Estimates from a network trained on simulations for materials that may not exist (not simulated directly):

We ran ML-HSE06, on the structure from r²SCAN+rVV10 on BaB2Se6 in Cmce and found that its ion-clamped dielectric constant from the HSE06 hybrid functional is 5.46. When SnCl2 in Pnma is calculated with ML-HSE06, the optical permittivity ε_opt is 4.58. We ran ML-r2SCAN on SrIn2Si3O10 in P21/m and found that its optical permittivity ε_opt is 3.09. We ran ML-r2SCAN on Mg3Si2O6(OH)2·2H2O in Cc and found that its ε∞ (r2SCAN) is 2.44. When Al2Ge5O13 in P-1 is calculated with ML-r2SCAN, the ε∞ (r2SCAN) is 3.69. When SrAu2SiTe4 in I222 is calculated with ML-HSE06, the optical permittivity ε_opt is 8.2. When K3Nd3Zr2Si3Se2S14 in Ama2 is calculated with ML-r2SCAN, the ε∞ (r2SCAN) is 5.17. When Pb2Sc4TiO12 in P-1 is calculated with ML-HSE06, the optical permittivity ε_opt is 4.76. We ran ML-r2SCAN on Ca2NbN3 in Cc and found that its ε∞ (r2SCAN) is 6.02. When Rb4Sb4Te3SeO24 in P312 is calculated with ML-r2SCAN, the ε∞ (r2SCAN) is 2.98. We ran ML-HSE06, on the structure from r²SCAN+rVV10 on Zr2O3Se in P21 and found that its ion-clamped dielectric constant from the HSE06 hybrid functional is 6.05. We ran ML-HSE06 on Be2Ga5Si2BAs10 in I-4 and found that its optical permittivity ε_opt is 10.3. We ran ML-PBEsol+U on NaAlSiO4 in Pca21 and found that its optical permittivity ε_opt is 2.41. When RaSnGe3O9 in C222 is calculated with ML-r2SCAN, the optical permittivity ε_opt is 3.16. We ran ML-r2SCAN on BaAu2SiSe4 in I222 and found that its ε∞ (r2SCAN) is 6.78. We ran ML-r²SCANh on Tl3BeF5 in I4/mcm and found that its optical permittivity ε_opt is 3.20.